Values estimated by a neural network for materials that may not exist:

| crystal | space group | functional | remark | result |
|---|---|---|---|---|
| Zn$_{4}$In$_{6}$O$_{13}$ | No. 45 | ML-r2SCAN meta-GGA | - | maximum longitudinal piezoelectric stress coefficient 0.2 C/m² |
| amorphous B$_{0.72}$Si$_{0.18}$Hf$_{0.1}$O$_{0.803}$N$_{0.558}$ | - | ML-r²SCAN+rVV10 | a learned potential made the glass | average number of nearest neighbors per cation 3.5 |